{"compound": "tetragonal BeSnSb2", "space_group": "I-42d", "method": "ML-r²SCAN+rVV10", "estimated band gap volume deformation potential [eV]": 1.9}